Estimates, from a fitted model

# ML-estimated energy gap [eV]; ML-estimated thermal conductivity λ [W/(m K)]; ML-estimated modulus of rigidity [GPa]
Er₃Al₉Ga₂FeS₂₂: 2.1 1.4 28.6
Ca6Ga4B14O33 (space group P-1): 5.7 3.7 54
EuAsO₃: 2.3 4.2 44.4
Sr₅TaN₅: 1.7 2.0 34.3
Ca₂NiMoO₆: 2.0 2.7 71
Cu6S5NCl: 1.6 1.0 24.4
KB₄O₆F (space group C2): 7.5 2.9 27.4
BiH3: 2.3 4.1 7.4
SrSb₀.₀₅Ga₁.₉₅Te₄: 1.1 1.0 15.6
RbYGeTe₄: 1.1 0.67 10.1
Ag2Sn4Pt3Se15: 1.0 0.9 20.1
BeH₄S₂O₅: 7.1 1.9 14.5
Ca₀.₉₄Cu₀.₀₆O: 3.8 8 73
Rb₅AgGe₂Te₇: 1.3 0.43 7.4
Y3CuAsS7: 2.2 1.1 33.2
CuGa₀.₄₈Fe₀.₅₂Se₂: 1.3 3.6 24.6
La1.5Nd0.5O3: 5.0 2.2 47.2
LiRb3TiTe4: 1.8 0.65 6.1
CrBr₂.₃I₀.₇: 1.4 1.1 11.3
Mo₀.₁₂W₀.₈₈S₂: 2.1 90 42.4
Tl₀.₈In₀.₆Sn₀.₄Se₂: 1.5 0.45 13.5
Te₀.₂₈MoSe₁.₇₂: 1.4 15 33.6
Ba₇Sc₂Ag₂SeS₁₀: 2.3 0.77 28.7
MgSnO₃ (magnesium metastannate): 4.6 11 87
NiC₂(SAs)₂: 1.4 6.4 15.8
K₂In₂SiS₆ (space group Cc): 3.3 1.1 12.2
La₀.₂₄Bi₁.₇₆S₃: 1.0 0.65 22.9
LiEr(IO₃)₄: 4.3 1.0 21.1
Cs₂Nb₂ZnSe₁₁: 1.5 0.63 11.6
Yb₃Br₀.₇₅Cl₀.₂₅O₄: 3.7 3.1 48.1
SnS₀.₂₂Se₁.₇₈: 1.2 3.0 19.5
Hf0.95Mn0.05O2: 4.5 6.5 103